- K$_4$Ca$_3$GeAs$_4$S$_{16}$ (Cm, No. 8): ML-r2SCAN meta-GGA electron effective mass 1.66 m_0
- Ba8Ta15TcO47F (P-1): ML-r2SCAN meta-GGA electron effective mass 7.6 m_0
- CsLa$_3$CCl$_6$ (C2/m, No. 12): ML-r2SCAN+rVV10 electron effective mass 1.82 m_0
- NiGeO$_3$ (Im$\bar{3}$m, No. 229): ML-r2SCAN+rVV10 electron effective mass 0.34 m_0
- La$_8$RuTa$_7$O$_{31}$N (P1, No. 1): ML-r2SCAN meta-GGA electron effective mass 10.3 m_0
- KUCl6 (C2/c): ML-r2SCAN+U+rVV10 electron effective mass 15.8 m_0
- Sc$_6$PdCl$_{11}$ (C2/m, No. 12): ML-r2SCAN+rVV10 electron effective mass 4.7 m_0
- AgSc(MoO4)2 (C2/m): ML-r2SCAN meta-GGA electron effective mass 2.18 m_0
- Cs$_3$Rb$_3$Ca$_2$Cd$_7$Cl$_{24}$ (P2$_1$/c, No. 14): ML-r2SCAN+rVV10 electron effective mass 0.50 m_0
- K$_3$La$_3$ThSc$_2$Se$_2$S$_{10}$ (C2, No. 5): ML-r2SCAN+rVV10 electron effective mass 2.35 m_0
- BiScS3 (Fddd), carriers: both: ML-HSE06 with spin-orbit coupling where it matters, over all directions electron effective mass 0.53 m_0
- Cs$_5$InTe$_4$ (I222, No. 23): ML-r2SCAN+rVV10 electron effective mass 0.45 m_0
- Ba$_3$LaInO$_6$ (R$\bar{3}$c, No. 167): ML-r2SCAN meta-GGA electron effective mass 0.50 m_0
- Si$_{11}$H$_8$Cl$_4$N$_3$ORe (P$\bar{1}$, No. 2): ML-r2SCAN+rVV10 electron effective mass 3.5 m_0
- BaSnN$_2$ (I$\bar{4}$2d, No. 122): ML-r2SCAN meta-GGA electron effective mass 0.244 m_0
- NiAl$_2$S$_4$ (R$\bar{3}$m, No. 166): ML-r2SCAN+rVV10 electron effective mass 3.2 m_0
- C$_4$H$_{16}$ClN$_8$NpO$_6$ (C2/c, No. 15): ML-r2SCAN+rVV10 electron effective mass 36 m_0
- AlSnO$_2$(BO$_3$) (C2, No. 5): ML-r2SCAN meta-GGA electron effective mass 0.46 m_0
- Mg$_2$AgGaS$_4$ (Aem2, No. 39): ML-r2SCAN meta-GGA electron effective mass 0.271 m_0
- Ba$_4$ZnCu$_2$NiO$_8$ (P$\bar{1}$, No. 2): ML-r2SCAN meta-GGA electron effective mass 4.6 m_0
- Cs$_4$SnPb$_2$I$_7$Br$_3$ (I4/mmm, No. 139): ML-r2SCAN+rVV10 electron effective mass 0.249 m_0
- K$_2$Pt(TbO$_2$)$_4$Br$_2$ (P2$_1$/c, No. 14): ML-r2SCAN meta-GGA electron effective mass 5.1 m_0
- thallium(I) borohydride (TlBH$_4$) (F$\bar{4}$3m, No. 216): ML-r2SCAN meta-GGA electron effective mass 0.68 m_0
- C$_{16}$H$_9$CrMnO$_7$ (P$\bar{1}$, No. 2): ML-r2SCAN+rVV10 electron effective mass 15.2 m_0
- CrCePb2O6 (P21/c, #14): ML-r2SCAN+U electron effective mass 23.1 m_0
- MgTa$_2$O$_5$ (C2, No. 5): ML-r2SCAN+U electron effective mass 1.63 m_0
- HgC10N2H8Br2 (Cmmm): ML-r2SCAN+rVV10 electron effective mass 2.36 m_0
- ordered Ba$_{0.75}$Sr$_{0.25}$S (Cmmm, No. 65): ML-r2SCAN+rVV10 electron effective mass 0.45 m_0
- Ag2CdBr4 (Cmmm): ML-r2SCAN+rVV10 electron effective mass 0.257 m_0
- SbInO3 (R3c): ML-r2SCAN meta-GGA electron effective mass 1.05 m_0
- C$_{14}$H$_{12}$BBrF$_4$O$_2$ (P$\bar{1}$, No. 2): ML-r2SCAN+rVV10 electron effective mass 6.6 m_0
- SrLa$_2$ZnCl$_2$O$_4$ (P$\bar{1}$, No. 2): ML-r2SCAN+rVV10 electron effective mass 0.86 m_0